# Approximate values from a learned model (not calculations)

Compound & Method & Remark & Density [g/cm³] \\
\hline
amorphous Si71Ca29 oxynitride with 7% N & ML-r²SCAN+rVV10 & a learned potential made the glass & 2.63 \\
a-Al$_{2}$O$_{3}$-GeO$_{2}$-B$_{2}$O$_{3}$-Y$_{2}$O$_{3}$ (molar ratio 39.7:47.3:9.9:3.1) & ML-r²SCAN+rVV10 & a learned potential made the glass & 3.61 \\
a-Al$_{2}$O$_{3}$-GeO$_{2}$-SiO$_{2}$ (molar ratio 44.9:31.9:23.2) & ML-r²SCAN+rVV10 & a learned potential made the glass & 3.37 \\
a-SiO$_{2}$-ZnO-BaO-ZrO$_{2}$ (molar ratio 39:32:24:5) & ML-r²SCAN+rVV10 & a learned potential made the glass & 4.27 \\
a-PbO-Nb$_{2}$O$_{5}$-HfO$_{2}$-Al$_{2}$O$_{3}$ (molar ratio 51.6:20.1:22.6:5.7) & ML-r²SCAN+rVV10 & a learned potential made the glass & 6.86 \\
W$_{55}$Zr$_{37}$Al$_{8}$ metallic glass & ML-r2SCAN & a learned potential made the glass & 12.23 \\
amorphous Si76Ni24 oxynitride with 20% N & ML-r²SCAN+rVV10 & a learned potential made the glass & 2.85 \\
a-SnO$_{2}$-GeO$_{2}$-ZnO (molar ratio 72:19:9) & ML-r²SCAN+rVV10 & a learned potential made the glass & 6.12 \\
a-Si$_{0.46}$La$_{0.3}$B$_{0.24}$O$_{0.83}$N$_{0.6}$ & ML-r²SCAN+rVV10 & a learned potential made the glass & 4.05 \\
a-SiO$_{2}$-B$_{2}$O$_{3}$-GeO$_{2}$ (molar ratio 69.9:20.5:9.6) & ML-r²SCAN+rVV10 & a learned potential made the glass & 2.21 \\
a-HfO$_{2}$-La$_{2}$O$_{3}$-Al$_{2}$O$_{3}$ (molar ratio 65.8:26.8:7.4) & ML-r²SCAN+rVV10 & a learned potential made the glass & 7.48 \\
a-Si$_{0.63}$Na$_{0.37}$O$_{0.98}$N$_{0.31}$ & ML-r²SCAN+rVV10 & a learned potential made the glass & 2.53 \\
amorphous Zr75Cu22Si3 oxide & ML-r²SCAN+rVV10 & a learned potential made the glass & 5.47 \\
a-Nb$_{2}$O$_{5}$-TeO$_{2}$-Ta$_{2}$O$_{5}$-TiO$_{2}$ (molar ratio 29:37.7:15.9:17.4) & ML-r²SCAN+rVV10 & a learned potential made the glass & 5.33 \\
amorphous In24Ge16Se58S2 & ML-r²SCAN+rVV10 & a learned potential made the glass & 5.04 \\
amorphous Si44Hf33Pd23 oxynitride with 33% N & ML-r²SCAN+rVV10 & a learned potential made the glass & 6.01 \\
a-SiO$_{2}$-CaO-B$_{2}$O$_{3}$-Al$_{2}$O$_{3}$ (molar ratio 51.9:24.7:13:10.5) & ML-r²SCAN+rVV10 & a learned potential made the glass & 2.49 \\
a-In$_{36}$Ga$_{34}$S$_{30}$ & ML-r²SCAN+rVV10 & a learned potential made the glass & 5.29 \\
a-SiO$_{2}$-Ta$_{2}$O$_{5}$ (molar ratio 71.8:28.2) & ML-r²SCAN+rVV10 & a learned potential made the glass & 4.60 \\
amorphous Al62Pb38 oxide & ML-r²SCAN+rVV10 & a learned potential made the glass & 5.58 \\
a-La$_{0.77}$B$_{0.23}$O$_{1.05}$N$_{0.3}$ & ML-r²SCAN+rVV10 & a learned potential made the glass & 5.80 \\
a-Te$_{48}$Si$_{32}$Ge$_{11}$Sb$_{9}$ & ML-r²SCAN+rVV10 & a learned potential made the glass & 4.63 \\
Co$_{74}$Fe$_{15}$B$_{11}$ metallic glass & ML-r2SCAN & a learned potential made the glass & 8.43 \\
a-TiO$_{2}$-HfO$_{2}$-WO$_{3}$ (molar ratio 43:43:14) & ML-r²SCAN+rVV10 & a learned potential made the glass & 6.68 \\
amorphous Te43Al39Ti18 oxide & ML-r²SCAN+rVV10 & a learned potential made the glass & 4.46 \\
a-B$_{2}$O$_{3}$-SiO$_{2}$-TiO$_{2}$ (molar ratio 42.9:38.6:18.6) & ML-r²SCAN+rVV10 & a learned potential made the glass & 2.18 \\
a-Se$_{83}$Te$_{10}$Sb$_{7}$ & ML-r²SCAN+rVV10 & a learned potential made the glass & 4.59 \\
amorphous Ge10As24Te66 & ML-r²SCAN+rVV10 & a learned potential made the glass & 5.38 \\
a-Zr$_{0.5}$Hf$_{0.25}$Y$_{0.22}$Sr$_{0.03}$O$_{1.7}$N$_{0.11}$ & ML-r²SCAN+rVV10 & a learned potential made the glass & 6.40 \\
a-La$_{2}$O$_{3}$-TiO$_{2}$-ZrO$_{2}$-Al$_{2}$O$_{3}$ (molar ratio 46.6:33.6:13.7:6.1) & ML-r²SCAN+rVV10 & a learned potential made the glass & 5.60 \\
amorphous Lu57Ba34Si9 oxide & ML-r²SCAN+rVV10 & a learned potential made the glass & 7.17 \\
a-Te$_{34}$As$_{32}$Se$_{29}$In$_{5}$ & ML-r²SCAN+rVV10 & a learned potential made the glass & 5.11 \\